Values estimated by a neural network for real and hypothetical materials.

[ML-r²SCAN] tetragonal La2Mg2Fe (space group P4/mmm): cell volume per atom = 27.8 Å³/atom
[ML-r²SCAN] monoclinic K6Al2Te3Pt3O18 (space group P2_1): cell volume per atom = 15.4 Å³/atom
[ML-r²SCAN] cubic Ca4O3 (space group Pm-3m): cell volume per atom = 16.6 Å³/atom
[ML-r²SCAN] MgCoIn2 (space group Imm2): cell volume per atom = 19.2 Å³/atom
[ML-r²SCAN] triclinic Hf6PoTe2N6 (space group P-1): cell volume per atom = 18.2 Å³/atom
[ML-r²SCAN] rhombohedral Zn2GaSbO6 (space group R3): cell volume per atom = 10.4 Å³/atom
[ML-r²SCAN] tetragonal Zr10CrSb4As (space group I422): cell volume per atom = 21.3 Å³/atom
[ML-r²SCAN] rhombohedral Sr3Pd2 (space group R-3): cell volume per atom = 31.6 Å³/atom